{"compound": "triclinic Ag2Be(NO3)4", "space_group": "P-1, No. 2", "system": "interchange of one Ag atom and one Be atom, charge: 0", "method": "ML-DFT-r2SCAN", "total energy change on exchanging the positions of two nearby atoms [eV]": 1.3}
{"compound": "orthorhombic Sb2Se3", "space_group": "Pnma, No. 62", "system": "interchange of one Se atom and one Sb atom, charge: 0", "method": "ML-r2SCAN+rVV10", "total energy change on exchanging the positions of two nearby atoms [eV]": 2.0}
{"compound": "CuZn5", "space_group": "I4/mcm", "system": "Cu and Zn on each other's sites, charge: 0", "method": "ML-DFT-r2SCAN", "total energy change on exchanging the positions of two nearby atoms [eV]": 0.0}
{"compound": "tetragonal Ba2Hf2Zr2Au2N3", "space_group": "P4/mmm, No. 123", "system": "interchange of one Zr atom and one Hf atom, charge: 0", "method": "ML-DFT-r2SCAN", "total energy change on exchanging the positions of two nearby atoms [eV]": 0.0}
{"compound": "orthorhombic La3MnSi5", "space_group": "Fdd2, No. 43", "system": "interchange of one Si atom and one La atom, charge: 0", "method": "ML-DFT-r2SCAN", "total energy change on exchanging the positions of two nearby atoms [eV]": 4.1}
{"compound": "hexagonal Sc2Cr3Si4Ge", "space_group": "P-62m, No. 189", "system": "interchange of one Sc atom and one Ge atom, charge: 0", "method": "ML-DFT-r2SCAN", "total energy change on exchanging the positions of two nearby atoms [eV]": 2.4}
{"compound": "orthorhombic Fe3AlGeSi2", "space_group": "Pmma, No. 51", "system": "interchange of one Fe atom and one Al atom, charge: 0", "method": "ML-DFT-r2SCAN", "total energy change on exchanging the positions of two nearby atoms [eV]": 2.3}
{"compound": "monoclinic NiPdSi2", "space_group": "P21/m, No. 11", "system": "interchange of one Ni atom and one Pd atom, charge: 0", "method": "ML-DFT-r2SCAN", "total energy change on exchanging the positions of two nearby atoms [eV]": 0.1}